Rough figures, taken from calculations and perturbed at random

At the approximate HSE06 level, a Mn_i interstitial in silicon shows a charge transition level (+1/0) below the conduction band minimum of 0.43 eV.
At the approximate HSE06 level, substitutional Ca on the Al sublattice next to Ge on the Al site in α-Al2O3 shows a neutral complex dissociation energy of 5.31 eV.
According to approximate HSE06, a F interstitial beside substitutional W on the In sublattice in crystalline InGaZnO4, with Ga and Zn ordered in rows (remark: W_In(+3) may not be converged; F_i can rearrange into a lower defect) has a pair binding energy at total charge +2 of 1.61 eV.
According to approximate HSE06, La on Hf's site next to a vacancy of O in Hf0.5Zr0.5O2 in hafnia's polar orthorhombic form, with Hf and Zr in alternate (001) planes has a +2/+1 charge-state transition energy above the VBM of 1.02 eV.
According to approximate r2SCAN, the Mo interstitial in charge state 0 in GaAs (F-43m) (zinc-blende) (remark: If the spin changes on the way, to 4 unpaired electrons, the barrier in r2SCAN could be as low as 1.26 eV; If the spin changes on the way, to 4 unpaired electrons, the barrier in HSE06 could be as low as 1.27 eV; If the spin changes on the way, to 2 unpaired electrons, the barrier in r2SCAN in the smaller cell could be as low as 1.69 eV) has a migration barrier (in all three dimensions) of 2.16 eV.
According to approximate HSE06, F on O's site next to F on O's site in zircon, ZrSiO4 (remark: F_O–F_O(0) has rearranged away from the named sites; the host may rearrange around F_O–F_O(0); the host may rearrange around F_O–F_O(-1)) has a ε(0/-1) referenced to the valence band edge of 6.3 eV.
According to approximate HSE06, Si on C's site next to interstitial H in diamond (C) (remark: Si_C–H_i(0) is lower with its parts further apart) has a neutral complex dissociation energy of -0.63 eV.
At the approximate r2SCAN level, Na migration by the vacancy mechanism in ZnO (P63mc) (wurtzite, on Zn's site, paired with a vacancy of Zn, charge -3) (remark: The guest and the vacancy have formal charges of one sign, so they may repel, and be kept together only by the definition) shows a long-range migration barrier (within the (0 0 1) plane) of 1.01 eV.
According to approximate r2SCAN, the +1 state of the interstitial Sb atom in BAs (zinc-blende) has a migration energy (in all three dimensions) of 3.2 eV.
At the approximate HSE06 level, In migration by the vacancy mechanism in MgO (Fm-3m) (rock-salt, on Mg's site, paired with a vacancy of Mg, charge -1) shows a kinetic barrier to long-range diffusion (in all three dimensions) of 2.29 eV.
At the approximate HSE06 level, In on the Hf site next to La on the Hf site in monoclinic HfO2 (P21/c) shows a binding energy (positive if they attract) (Fermi level at the conduction band's bottom) of -0.07 eV.
At the approximate HSE06 level, the F_O-N_O complex in hexagonal GeO2 (remark: the host may rearrange around F_O–N_O(+3); F_O–N_O(+3) may not be converged; the host may rearrange around N_O(+2)) shows a binding energy (attraction positive) for F_O(+1) + N_O(+2) → F_O–N_O(+3) of -0.73 eV.